Formula  Space group  Functional  Result
Ni<sub>6</sub>InTe  P4/mmm  ML-r2SCAN  formation energy with spin-orbit coupling -0.02 eV/atom
Mn<sub>2</sub>WSe<sub>4</sub>  Cm  ML-r2SCAN  Debye temperature 225 K